Machine-learning estimates for real and hypothetical materials (not calculations).

According to ML-r2SCAN+rVV10, amorphous Ti79Co21 oxide (remark: a learned potential made the glass) has a density ρ of 4.16 g/cc.

At the ML-r2SCAN+rVV10 level, a-Si0.57Y0.43O0.91N0.58 (remark: a learned potential made the glass) shows a density ρ of 3.96 g/cc.

At the ML-r2SCAN+rVV10 level, a-ZnO-SnO2-Ga2O3 (molar ratio 43.7:41.4:14.9) (remark: a learned potential made the glass) shows a density ρ of 5.99 g/cc.

At the ML-r2SCAN+rVV10 level, a-HfO2-Lu2O3 (molar ratio 96.4:3.6) (remark: a learned potential made the glass) shows a density ρ of 9.52 g/cc.

At the ML-r2SCAN+rVV10 level, amorphous SiO2-doped TiO2 (16 mol% SiO2) (remark: a learned potential made the glass) shows a density ρ of 3.60 g/cc.

At the ML-r2SCAN+rVV10 level, amorphous As5Se57S38 (remark: a learned potential made the glass) shows a density ρ of 3.40 g/cc.

According to ML-r2SCAN+rVV10, a-La2O3-B2O3-Nb2O5 (molar ratio 57:31:12) (remark: a learned potential made the glass) has a density ρ of 5.34 g/cc.

According to ML-r2SCAN+rVV10, amorphous Co69Zr31 oxynitride with 39% N (remark: a learned potential made the glass) has a density ρ of 5.68 g/cc.

According to ML-r2SCAN+rVV10, amorphous Co80B20 oxide (remark: a learned potential made the glass) has a density ρ of 4.86 g/cc.

At the ML-r2SCAN level, Sr43Zr38B19 amorphous alloy (remark: a learned potential made the glass) shows a density ρ of 3.83 g/cc.

According to ML-r2SCAN+rVV10, a-ZrO2-Al2O3-Bi2O3 (molar ratio 75:16.2:8.8) (remark: a learned potential made the glass) has a density ρ of 5.57 g/cc.

At the ML-r2SCAN+rVV10 level, amorphous P82Ta18 oxide (remark: a learned potential made the glass) shows a density ρ of 3.44 g/cc.